All results below come from a machine-learned surrogate that estimates what the named method would give; none is a calculation or measurement. Some random noise has been added.

Density functional theory with ML-estimated HSE06 puts the pair binding energy (energy of the isolated neutral defects minus that of the neutral pair) for one Cd atom in place of a host Si atom and Zr at a site normally held by Si in adjacent positions in the SiGe, ordered as zinc blende (the real alloy is random) lattice at about 1.1 eV.
The ML-estimated r2SCAN prediction for the segregation energy per dopant atom of an interstitial Ti atom placed at the VGe2-on-Si(111) interface (remark: an idealized interface) is -1.8 eV.
Modelling a pair of adjacent defects in SiGe, ordered as zinc blende (the real alloy is random) comprising one Co atom in place of a host Ge atom and Pt occupying one Si site with ML-estimated HSE06, one finds that the pairing energy (isolated neutral defects minus neutral pair, positive if bound) is about 0.4 eV.
With ML-estimated r2SCAN, the segregation energy (final minus initial energy as the dopant leaves the semiconductor interior for the best interface site) for an interstitial N atom in the interfacial region of ErSi/Si(110) (remark: an idealized interface) is -3.0 eV.
For the neutral-state binding energy of a single Sb atom replacing As immediately neighbouring Na occupying one Al site in zinc-blende AlAs, ML-estimated HSE06 yields about 0.3 eV.
Within ML-estimated HSE06, the trapping energy (energy released when the neutral cluster binds one more neutral interstitial) for interstitial Ta held at a cluster of three Be substituted next to a vacancy in silicon comes to about 2.52 eV.
For one Zn atom in an interstitial position immediately neighbouring the Ti_i defect in Ge, the binding energy (cost of moving the two defects far apart, all species neutral) at the ML-estimated HSE06 level of theory is about 1.3 eV.
Entry for an extra vanadium atom between lattice sites directly beside As at a site normally held by Ti in SrTiO3 (remark: all defects neutral): ML-estimated HSE06 pairwise binding energy = about 1.64 eV.
Note that the ML-estimated HSE06 neutral-state binding energy for interstitial C adjacent to one Na atom in place of a host Zn atom in ZnTe (F-43m) is 1.3 eV.
The predicted dopant segregation energy for an interface between Ti3Rh5 and Si(111) containing N on a host lattice site (remark: an idealized interface), using ML-estimated r2SCAN, is about -2.0 eV.
[ML-estimated HSE06] The association energy (energy released on pairing, with all species neutral) for interstitial Fe immediately neighbouring the Sr_Si substitutional defect in β-Si3N4 is 7.1 eV.
Our ML-estimated HSE06 estimate of the binding energy (separated minus paired, all defects neutral) for Sb on the Ge sublattice and a single N interstitial in adjacent positions in the SiGe, ordered as zinc blende (the real alloy is random) lattice is 0.8 eV.
The entry for interstitial Hf directly beside one Se atom in place of a host Si atom in SiGe records the ML-estimated HSE06 binding energy (neutral pair relative to its separate neutral parts, positive if bound) as about 1.5 eV.
Using ML-estimated r2SCAN, we find that the relaxed work of separation (impurity left on the energetically preferred surface) for Al(111) on MoSi2(001) (molybdenum disilicide structure) with Cl at 3/4 monolayer coverage between them (remark: not checked against measurements) is 0.1 J/m2.
According to ML-estimated HSE06, the neutral-pair binding energy (positive when the pair is more stable than its separate neutral parts) for an added Pt atom on top of the layer as a nearest neighbour of the Ba-on-Mo substitution in monolayer MoS2 equals 2.61 eV.
For the nearest-neighbour pair of one N atom in an interstitial position and Bi occupying one Ge site in Ge (Fd-3m), the pairing energy (isolated neutral defects minus neutral pair, positive if bound) expected from ML-estimated HSE06 is 0.79 eV.
Q: What is the ML-estimated r2SCAN interfacial dopant segregation energy for an interstitial Nb atom at the SiGe(001) face beneath a layer of Os (hcp) (remark: an idealized interface)? A: -2.50 eV.
